## Sb(0001) on top of IrSi(010)
ML-r2SCAN+rVV10 results
remark: this method failed a lab check
work of separation: 1.35 J/m²

## Sr2OTe (P4/nmm, tetragonal)
ML-DFT-r2SCAN results
mean lattice thermal conductivity with one isotope of each element at 300 K by the Boltzmann equation in r2SCAN: 4.1 W/(m K)

## Ti4Cu3Sb (221) (Pmma, orthorhombic)
ML-r2SCAN+rVV10 results
surface energy: 1.78 J/m²

## W(110) on Hf-ended SrHfO3(010) (orthorhombic perovskite structure)
ML-r2SCAN+rVV10 results
remark: this method failed a lab check
work of separation: 1.79 J/m²

## amorphous Si-Y-Sc-O-N (cation ratio Si:Y:Sc = 48:42:10, N/(N+O) = 0.05)
ML-DFT-r2SCAN results
remark: a learned potential made the glass
predicted gap with tail states: 4.13 eV

## Na6CoSe4 (P63mc, hexagonal)
ML-DFT-HSE06 results
electronic permittivity: 3.97

## MgLa on AlGaN2(000-1)
ML-r2SCAN with HSE06 band edges results
remark: this method failed a lab check
electron barrier: 1.72 eV

## AlxGa1−xN (x = 0.5625)/MgxZn1−xO (x = 0.375) interface grown on Mg0.1875Zn0.8125O(0001)
ML-HSE06 with spin–orbit coupling results
remark: this method failed a lab check
hole barrier from the first layer into the second: 0.05 eV